Surrogate-model predictions

With estimated HSE06, we obtain for Cl at a site normally held by S in the first coordination shell of the Mn_Mo substitutional defect in bulk 2H-MoS2 a complex binding energy, Cl_S(+1) + Mn_Mo(-1) → Cl_S–Mn_Mo(0) of 0.88 eV.

Calculations on one Ag atom in place of a host Si atom directly beside the Ni interstitial in diamond cubic Si (Fd-3m) with surrogate HSE06 yield an energy lowering upon pairing, Ag_Si(-1) + Ni_i(0) → Ag_Si–Ni_i(-1) of 0.9 eV.